La3NiInS7 [P63], (11-21) face, from the bulk band edges / ML-DFT (r2SCAN) / ionization potential 5.56 eV
Ca4MgSi2N6 [Fddd], (001) face, from the bulk band edges / ML-DFT (r2SCAN) / ionization potential 3.17 eV
ZnZrWO6 [Pbcn], (001) surface, from the bulk band edges / ML-r2SCAN+U / ionization potential 8.07 eV
CsLu(O2)2 [I41/a], (100) face, from the bulk band edges / ML-hybrid DFT (HSE06) / ionization potential 5.82 eV
Fe5As3P2O20 [Cc], (010) face, from the bulk band edges / ML-DFT (r2SCAN) / ionization potential 7.23 eV
Nd3BeTcO8 [Pmna], (301) surface, from the bulk band edges / ML-hybrid DFT (HSE06) (remark: 4f levels left out) / ionization potential 5.87 eV
Sr2LaY3Zn2O10 [P1], (10-1) surface, from the bulk band edges / ML-DFT (r2SCAN) / ionization potential 4.55 eV
Sr2YSbO6 [R-3], (01-12) face, from the bulk band edges / ML-DFT (r2SCAN) / ionization potential 5.03 eV
CaPbSi2O6 [Cmcm], (110) face, from the bulk band edges / ML-DFT (r2SCAN) / ionization potential 6.66 eV
Be2Zn2SnSbP7 [Cc], (010) face, from the bulk band edges / ML-DFT (r2SCAN) / ionization potential 5.08 eV
InTe [P63/mmc], (0001) face, from the bulk band edges / ML-hybrid DFT (HSE06) / ionization potential 5.10 eV
CuFeO2 [P-421m], (101) face, from the bulk band edges / ML-hybrid DFT (HSE06) / ionization potential 6.01 eV
CeBS3 [P212121], (301) surface, from the bulk band edges / ML-r2SCAN+rVV10 / ionization potential 5.31 eV
GdNbO4 [C2/c], (110) face, from the bulk band edges / ML-DFT (r2SCAN) / ionization potential 5.54 eV
Y2(CO3)2(C2O4)·2H2O [Cmcm], (111) face, from the bulk band edges / ML-hybrid DFT (HSE06) / ionization potential 8.34 eV
Rb2TiF6 [P-3m1], (01-11) face, from the bulk band edges / ML-hybrid DFT (HSE06) / ionization potential 10.32 eV
Rb5SnF4 [I-4], (101) face, from the bulk band edges / ML-hybrid DFT (HSE06) / ionization potential 2.89 eV
Pb6O4(BiO3)(NO3) [Pmmn], (001) face, from the bulk band edges / ML-hybrid DFT (HSE06) / ionization potential 5.89 eV
SrAg2SiS4 [I222], (001) face, from the bulk band edges / ML-r2SCAN+rVV10 / ionization potential 4.74 eV
Be2Cd3CoO6 [P-1], (10-2) surface, from the bulk band edges / ML-DFT (r2SCAN) / ionization potential 5.03 eV
Bi2Ge4Se7 [Cm], (010) face, from the bulk band edges / ML-r2SCAN+rVV10 / ionization potential 4.85 eV
Pa2O4Te [P-1], (010) surface, from the bulk band edges / ML-DFT (r2SCAN) / ionization potential 5.00 eV
La2O2Se [C2/c], (110) face, from the bulk band edges / ML-r2SCAN+rVV10 / ionization potential 4.68 eV
MgAl2O4 [Pnma], (110) face, from the bulk band edges / ML-hybrid DFT (HSE06) / ionization potential 8.65 eV
Ba2Te2MnCr2O12 [R-3], (2-1-16) face, from the bulk band edges / ML-DFT (r2SCAN) / ionization potential 5.28 eV
NdN [Fm-3m], (100) surface, from the bulk band edges / ML-hybrid DFT (HSE06) (remark: 4f levels left out) / ionization potential 3.48 eV
Hf2Ta2V4O19 [Ama2], (010) face, from the bulk band edges / ML-hybrid DFT (HSE06) / ionization potential 10.01 eV
YSc7In8O24 [P2/c], (110) face, from the bulk band edges / ML-r2SCAN+U / ionization potential 6.52 eV
TlYP2S6 [P21], (100) face, from the bulk band edges / ML-DFT (r2SCAN) / ionization potential 6.02 eV
C2Br8O2CuN4 [C2/c], (100) face, from the bulk band edges / ML-hybrid DFT (HSE06) / ionization potential 7.21 eV
YScO4H2 [R-3m], (0001) face, from the bulk band edges / ML-DFT (r2SCAN) / ionization potential 4.63 eV
ordered MgTe0.8Se0.2 [P3m1], (11-20) face, from the bulk band edges / ML-hybrid DFT (HSE06) / ionization potential 6.16 eV